orthorhombic Ba5Sb4(001) deposited on cubic BP(110); ML-r2SCAN+rVV10 with HSE06 band edges; valence band offset of the film with respect to the substrate 0.98 eV
LiEu4In3N6 (Im-3m), Eu and Li on each other's sites, charge: 0; ML-r2SCAN meta-GGA; close anti-site pair energy 0.97 eV
La5SeO3F7 (#62), T/K = 300; ML-r2SCAN meta-GGA; lattice thermal conductivity κ_pure of isotopically pure material 2.08 W/m·K
CrCo3O8 (#12); ML-r2SCAN+U+rVV10; CBM effective mass 5.1 mₑ
Lu22H34MnN6O12 (#2); ML-HSE06 hybrid DFT; predicted band gap 3.09 eV
orthorhombic antiperovskite Sr3SiO(100) with a cubic NaF(100) overlayer; ML-r2SCAN+rVV10 (remark: this method failed a lab check); ideal work of separation (W_sep) 0.37 J/m^2
amorphous Te45Se31Sb24; ML-r2SCAN+rVV10 (remark: a learned potential made the glass); density ρ 5.54 g/cm^3
AgScTe2 (I-42d), Mn on Sc's site; ML-r2SCAN+rVV10 with HSE06 band edges (remark: further charges may be stable); (0/1-) CTL above the VBM 0.53 eV
amorphous As56Ti22Se22; ML-r2SCAN+rVV10 (remark: a learned potential made the glass); Young's modulus 41.9 GPa
trigonal La2O2S(01-11) deposited on hexagonal InN(11-20); ML-r2SCAN+rVV10 with HSE06 band edges; valence band offset of the film with respect to the substrate -0.69 eV
WB on ZnO(000-1); ML-r2SCAN meta-GGA; energy per unit interface area 1.24 J/m^2
ML BiOI supported on VN(100); ML-r2SCAN+rVV10; work per unit area to rigidly separate the interface 0.39 J/m^2